Output of a DFT surrogate for possibly hypothetical materials:

Formula, Symmetry, System, Theory, Remark, Result
orthorhombic Ca2Ga2O5, Pbca, "Ga-on-Ca antisite, under the most favorable growth conditions for the defect", ML-r2SCAN with HSE06 band edges, further charges may be stable, ΔE_f(q = +2) with the Fermi energy at the VBM -2.25 eV
monoclinic Ba2CeTaO6, C2/m, -, ML-r2SCAN+U, -, saturation magnetization 0.074 T
C14H21NO2S, P1, -, ML-hybrid DFT (HSE06), -, predicted minimum direct energy gap 5.21 eV
pyrite-type OsSe2, -, -, ML-DFT (r2SCAN), -, VB1–VB2 splitting 0.000 eV
BaHgSe, P63/mmc, -, ML-DD-r2SCANH with spin-orbit coupling, -, DD-r²SCANH E_g(min. direct) − E_g(fundamental) 0.012 eV
Ac2Ta3Co2Bi3O17, P21/c, -, ML-r2SCAN shifted to the HSE06 gap, -, predicted onset–gap separation (E_onset − E_gap) 0.492 eV
orthorhombic Y2OS2, Cmc21, -, ML-DFT (r2SCAN), -, hole-polaron mass m_pol 1.48 m_0
TiPd2Cu, I4/mmm, -, ML-DFT (r2SCAN), -, transverse speed of sound 2.74 km/s